Machine-learning estimates for materials that may not exist (not calculations).

Task: estimate the ML-r²SCAN shifted to the HSE06 gap result for tetragonal Rb2CeF5 in P4/mmm.
Answer: Abbe number 84

Task: estimate the ML-r2SCAN result for monoclinic Au8Sn3 in C2/m.
Answer: transverse acoustic velocity 1.014 km/s